Read every value below as a machine-learned estimate of what the stated method would give, not as a calculation or measurement. Some random noise has been added.

The short answer is that the surrogate r2SCAN+rVV10 relaxed work of adhesion for LiTaO3(10-10) (lithium niobate structure) coated with Rh(111), with N at 7.1 atoms per nm² at the boundary (remark: this method failed a lab check: a work of adhesion's change between two substrates) is 0.7 J/m².
With the surrogate r2SCAN functional, the best-site segregation energy (interface minus semiconductor interior) for one Ga atom in place of a host Si atom at the Ca (fcc)/SiGe(001) interface (remark: an idealized interface) works out to -0.99 eV.
In this work, the binding energy (drop in energy from two distant neutral defects to one neutral pair) for vanadium occupying one Ge site as a nearest neighbour of Ca occupying one Ge site in germanium at the surrogate HSE06 level is 2.21 eV.
The surrogate HSE06 prediction for the pairing energy (isolated neutral defects minus neutral pair, positive if bound) of a substitutional Mn atom directly beside a single Y atom replacing C in diamond is 2.9 eV.
Modelling C54-type TiSi2(001) covered first with 7.1e14 atoms/cm² of F and then with Na(110) (remark: not checked against measurements) with surrogate r2SCAN, one finds that the relaxed separation energy per unit area is 1.0 J/m².
Surrogate r2SCAN | the Ag_i defect where Yb3Ge5 (AlB2 type with ordered vacancies) meets Si(111) (remark: an idealized interface) | segregation energy (final minus initial energy as the dopant leaves the semiconductor interior for the best interface site) | -0.4 eV
The value we adopt for the surrogate r2SCAN segregation energy per dopant atom of the Lu/Si(111) heterointerface hosting a substitutional Bi atom (remark: an idealized interface) is -1.9 eV.
The predicted impurity-modified work of separation for HfO2(001) (baddeleyite structure) coated with Ni(111), with F impurities at 1.4e15 cm⁻² at the boundary (remark: not checked against measurements), using surrogate r2SCAN, is 1.0 J/m2.
We report the surrogate r2SCAN+rVV10 interfacial work of separation (both surfaces relaxed, impurity retained by the one that binds it more strongly) for Au(001) in contact with rock salt-type MgO(001) across an interface containing Cr at 3.8 atoms per nm² (remark: this method failed a lab check: a work of adhesion's change between two substrates) as 0.78 J/m².
We report the surrogate r2SCAN segregation energy per dopant atom for Al on the Si sublattice at an interface site in the Ta2Si/Si(001) stack (remark: an idealized interface) as -1.3 eV.
Next is Ir(111) on α-silicon nitride-type Si3N4(0001) with S at a dose of 1.9e14 cm^-2 trapped beneath the film (remark: not checked against measurements), where surrogate r2SCAN puts the relaxed work of separation at about 0.9 J/m².
